Estimated by a model fitted to DFT

monoclinic ZrO2 in P21/c, no. 14, (W_Zr–Sn_Zr) defect complex by surrogate HSE06 (remark: shallow levels aren't counted) => Ec − ε(+1/0) 1.64 eV
HfO2 (hafnium oxide) in Pca21, no. 29, (N_i–Lu_Hf) defect complex by estimated HSE06 => E_bind (isolated defects minus complex) for Lu_Hf^{-1} + N_i^{+1} -> (Lu_Hf-N_i)^{0} 0.41 eV
α-Al2O3, (Fe_Al–C_Al) defect complex by surrogate HSE06 => E_bind (isolated defects minus complex) for EF = Ev + Eg/2 1.1 eV
C in Fd-3m, no. 227, (Li_i–Be_C) defect complex by estimated HSE06 => E_bind (isolated defects minus complex) for neutral pair from neutral constituents 6.39 eV
rutile GeO2, As_i diffusion, q=+1 by ML-estimated HSE06 => migration barrier 0.8 eV
4H-SiC, (Cl_C–Cl_C) defect complex by surrogate HSE06 => E_bind (isolated defects minus complex) for neutral pair from neutral constituents 1.17 eV
alpha-quartz SiO2 in P3221, no. 154, (O_i–Fe_i) defect complex by estimated HSE06 => E_bind (isolated defects minus complex) for Fe_i^{0} + O_i^{-1} -> (Fe_i-O_i)^{-1} 2.82 eV
wurtzite GaN, (Zn_Ga–W_Ga) defect complex by surrogate HSE06 (remark: shallow levels aren't counted) => Ec − ε(+2/+1) 1.54 eV
diamond cubic Si, (Li_i–B_Si) defect complex by ML-predicted HSE06 => E_bind (isolated defects minus complex) for B_Si^{-1} + Li_i^{+1} -> (B_Si-Li_i)^{0} 0.34 eV
wurtzite AlN in P63mc, Fe on Al's site next to W on Al's site by surrogate HSE06 (remark: shallow levels aren't counted) => Ec − ε(+3/+2) 4.36 eV
beta-Ga2O3 in C2/m, no. 12, complex of an interstitial vanadium atom and an interstitial Cl atom by estimated HSE06 => E_bind (isolated defects minus complex) for Cl_i^{0} + vanadium_i^{+2} -> (Cl_i-vanadium_i)^{+2} 0.56 eV
zinc-blende BN, migration of the Cl_N–V_N pair, q=+3 by ML-predicted r²SCAN => migration barrier 6.87 eV
B1 MgO, (Cl_i–Be_Mg) defect complex by ML-HSE06 => E_bind (isolated defects minus complex) for Be_Mg^{0} + Cl_i^{0} -> (Be_Mg-Cl_i)^{0} 1.27 eV
zinc-blende SiGe in F-43m, Pd on Si's site next to S on Ge's site, an ordered alloy by ML-estimated HSE06 => E_bind (isolated defects minus complex) for EF = Ev + Eg/2 1.69 eV
HfZrO4 (hafnium zirconium oxide) in Pc, no. 7, (W_Hf–Ta_Hf) defect complex, chemically ordered alloy by ML-estimated HSE06 => E_bind (isolated defects minus complex) for Ta_Hf^{-1} + W_Hf^{-3} -> (Ta_Hf-W_Hf)^{-4} 0.21 eV
zinc-blende ZnS in F-43m, As on Zn's site next to Mn on Zn's site by ML-estimated HSE06 => E_bind (isolated defects minus complex) for As_Zn^{0} + Mn_Zn^{0} -> (As_Zn-Mn_Zn)^{0} 0.41 eV
molybdenite (MoS2) in P63/mmc, no. 194, (Mn_i–Al_Mo) defect complex by ML-predicted HSE06 => E_bind (isolated defects minus complex) for EF = Ev + Eg/2 2.42 eV
wurtzite ZnO, Co_i diffusion, q=+1 by ML-predicted r²SCAN => migration barrier 0.63 eV
zinc-blende GaAs in F-43m, no. 216, (Zr_Ga–Ag_Ga) defect complex by surrogate HSE06 => E_bind (isolated defects minus complex) for p-type limit, EF = Ev 0.14 eV
zircon-type HfSiO4, (Cd_Si–As_O) defect complex by ML-estimated HSE06 (remark: shallow levels aren't counted) => ε(+1/0) − Ev 2.92 eV
ZnTe (zinc telluride) in F-43m, no. 216, (Sr_Zn–Na_Zn) defect complex by ML-HSE06 (remark: shallow levels aren't counted) => ε(0/-1) − Ev 0.09 eV